Surrogate-model predictions

Compound  Method  Remark  Result
β′-NbRu(110)/cubic CaSe(100) interface  ML-predicted r2SCAN+rVV10  this method failed a lab check: work of separation  work of separation (WoS) 1.5 J/m^2
cubic Mo3Ge(100)/cubic Mg2Sn(110) interface  ML-predicted r2SCAN+rVV10  this method failed a lab check: work of separation  work of separation (WoS) 2.1 J/m^2
Pm-3n V3Sb(111) on Fm-3m Pt(111)  ML-predicted r2SCAN+rVV10  -  work of separation (WoS) 5.1 J/m^2
hexagonal Ta5N6(10-10)/C15 YNi2(110) interface  ML-predicted r2SCAN+rVV10  -  work of separation (WoS) 3.8 J/m^2
monoclinic TaTe2(20-1)/monoclinic Ni3Sn4(100) interface  ML-predicted r2SCAN+rVV10  -  work of separation (WoS) 1.4 J/m^2
fluorite-type PrH2(110)/orthorhombic Sr3As4(110) interface  ML-predicted r2SCAN+rVV10  this method failed a lab check: work of separation  work of separation (WoS) 1.1 J/m^2
Pbcn W2C(010) on P-3m1 Ti2O(0001)  ML-predicted r2SCAN+rVV10  -  work of separation (WoS) 5.5 J/m^2
trigonal ZrTe2(0001)/tetragonal Ti5Si4(001) interface  ML-predicted r2SCAN+rVV10  -  work of separation (WoS) 1.4 J/m^2
tetragonal Zr2Ni(110)/hexagonal Ru(0001) interface  ML-predicted r2SCAN+rVV10  -  work of separation (WoS) 4.9 J/m^2
Pnma SrRuO3(010) on R32 Ni3S2(10-11)  ML-predicted r2SCAN+rVV10  -  work of separation (WoS) 1.9 J/m^2
orthorhombic BaZnF4(010)/rock-salt LiH(100) interface  ML-predicted r2SCAN+rVV10  -  work of separation (WoS) 0.6 J/m^2
Fd-3m ScNi2(100) on P-62m Pt2Ge(10-11)  ML-predicted r2SCAN+rVV10  -  work of separation (WoS) 4.3 J/m^2
hexagonal Cd(10-11)/B27-TiB(001) interface  ML-predicted r2SCAN+rVV10  -  work of separation (WoS) 2.6 J/m^2
orthorhombic TiSi(210)/tetragonal Fe2B(101) interface  ML-predicted r2SCAN+rVV10  -  work of separation (WoS) 3.6 J/m^2
Pm-3m ScPt(110) on Fm-3m NaH(100)  ML-predicted r2SCAN+rVV10  this method failed a lab check: work of separation  work of separation (WoS) 0.7 J/m^2
SiC(10−10) (4H type)/Be(0001) interface  ML-predicted r2SCAN+rVV10  this method failed its lab check  interfacial cleavage energy 2.7 J/m^2